Crystal; Space group; Functional; Cohesive energy E_c including the spin-orbit interaction [eV atom⁻¹]
orthorhombic W2Lu2O9; Cmc21, no. 36; ML-r2SCAN meta-GGA; 6.74
Ac2Au4Si3Sn; Immm; ML-r2SCAN meta-GGA; 4.46
orthorhombic Ru5VTa2; Pbam, no. 55; ML-r2SCAN meta-GGA; 6.71
monoclinic Sn2Na2O3; C2/m, no. 12; ML-r2SCAN meta-GGA; 3.94
triclinic Au5Ca4Si2; P1, no. 1; ML-r2SCAN meta-GGA; 3.94
orthorhombic SnRu4Ti3; Pmmm, no. 47; ML-r2SCAN meta-GGA; 5.89
orthorhombic AgIrMg4La2; Amm2, no. 38; ML-r2SCAN meta-GGA; 3.34
Ti4Sn(AsO4)6; R-3; ML-r2SCAN meta-GGA; 5.05